Values estimated by a neural network (not simulated directly).

## KNbO3/YLuO3 on La0.5Bi0.5In0.5Y0.5O3(001)
an ML model of a dielectric-dependent hybrid + SOC results
remark: this method failed a lab check
hole barrier from the first layer into the second: 0.0 eV

## As2Cs2SSe3 (P1)
ML-hybrid DFT (HSE06) results
estimated band gap: 2.4 eV

## monolayer MoS2/IrTe2
ML-r2SCAN+rVV10 with HSE06 band edges results
remark: this method failed a lab check
electron barrier: 0.8 eV

## LuS2 (C2/m)
ML-HSE06+D3 results
static dielectric constant: 11

## non-crystalline Sn0.43Te0.25Se0.32
ML-r2SCAN with HSE06's shift results
remark: a learned potential made the glass; this method failed a lab check
estimated Tauc gap: 0.7 eV

## calcium tantalum oxynitride (I4/mcm), temperature: 300
ML-DFT (r2SCAN) results
mean lattice thermal conductivity with one isotope of each element at 300 K by the Boltzmann equation in r2SCAN: 5 W/(m K)

## GaIn3Se4 (P3m1)
ML-r2SCAN+rVV10 results
mean lattice thermal conductivity with one isotope of each element at 300 K by the Boltzmann equation in r2SCAN: 8 W/(m K)

## non-crystalline tellurium strontium tungsten oxynitride (Sr/(Te+Sr+W) = 0.34, W/(Te+Sr+W) = 0.02, N/(N+O) = 0.61)
ML-r2SCAN with HSE06's shift results
remark: a learned potential made the glass; this method failed a lab check
estimated Tauc gap: 2.6 eV

## Br12Cl7Fr24H4I (C2/m)
ML-r2SCAN+rVV10 results
electron effective mass: 0.5 m_e

## SrAg2Al5 (C2/m), (010) surface
ML-DFT (r2SCAN) results
work function: 4.0 eV

## Pd3PtGe (C2/m)
ML-DFT (r2SCAN) results
plasma frequency: 4.7 eV

## Al4O11V2 (R32)
ML-hybrid DFT (HSE06) results
estimated band gap: 4.5 eV

## Hf in Al at 700 K
ML-DFT (r2SCAN) results
free energy of segregation to grain boundaries: -0.3 eV

## MnTiV4O14 (P-1)
ML-hybrid DFT (HSE06) results
estimated band gap: 3.1 eV

## non-crystalline Zn0.87Hf0.13O1.13
ML-r2SCAN+rVV10 results
remark: a learned potential made the glass
formation energy: -1.9 eV/atom

## non-crystalline La0.39Ta0.23Al0.2Zr0.18O1.82
ML-r2SCAN+rVV10 results
remark: a learned potential made the glass
density: 6.2 g/cm³

## non-crystalline Ge0.04Si0.07As0.29S0.6
ML-r2SCAN+D3 results
remark: a learned potential made the glass
formation energy: -0.2 eV/atom

## CoGeO6Te (Cmm2)
ML-r2SCAN, quasi-harmonic to first order results
mean linear thermal expansion at 300 K by r2SCAN: 6 10⁻⁶/K

## two-layer HfNBr (bulk space group 59)
ML-r2SCAN+rVV10 results
remark: this method failed a lab check
work of separation: 0.25 J/m²

## Ca3Ga2S4 (C2/m)
ML-DFT (r2SCAN) results
shear modulus: 33 GPa

## F9Rb3SrZn2 (P-3m1)
ML-DFT (r2SCAN) results
formation energy: -3.1 eV/atom

## Cd2KLaS2Te2 (P-3m1), (10-11)-oriented surface
ML-r2SCAN+rVV10 results
ionization potential: 5.0 eV

## orthorhombic perovskite NaMgF3(001) on hexagonal MoTe2(0001)
ML-r2SCAN+rVV10 results
remark: this method failed a lab check
work of separation: 0.3 J/m²

## In2O11Ti5 (P2_1/m)
ML-r2SCAN+U results
electron effective mass: 3 m_e

## AsHf4InN2 (P-6m2)
ML-DFT (r2SCAN) results
resistivity at 300 K: 32 μΩ cm

## F-43m BP(110) on Pm-3m Mg3NF3(100)
ML-r2SCAN+rVV10 results
remark: this method failed a lab check
work of separation: 0.7 J/m²

## BGaLi2Se5 (I4/mmm)
ML-DFT (r2SCAN) results
mean lattice thermal conductivity with one isotope of each element at 300 K by the Boltzmann equation in r2SCAN: 1.1 W/(m K)

## Na3Te4V (P-43m)
ML-r2SCAN+rVV10 results
hole mass: 1.6 m_e

## CuHfKSTe2 (Cmcm)
ML-hybrid DFT (HSE06) results
estimated band gap: 0.5 eV

## amorphous Bi56Si44 oxide
ML-r2SCAN+rVV10 results
remark: a learned potential made the glass
density: 6.3 g/cm³

## B5Be2O11Y (Pna2_1)
ML-DFT (r2SCAN) results
hole mass: 9 m_e

## Ag3S4Te (Pmn2_1), Ag_i migration, ion charge: 1, path: the easiest
ML-r2SCAN on a learned potential's paths results
migration barrier: 0.2 eV